Estimated by a model fitted to DFT

estimated HSE06 predicts that Cd on In's site next to Cu on In's site in bixbyite In2O3 has a binding energy associated with Cd_In(-1) + Cu_In(0) → Cd_In–Cu_In(-1) of 0.34 eV.

ML-HSE06 gives the first-neighbour pair formed by the Pt-on-Si substitution and the V_Si defect in 4H-SiC in P63mc a charge-conserving binding energy for Pt_Si(0) + v_Si(0) → Pt_Si–v_Si(0) of 1.04 eV.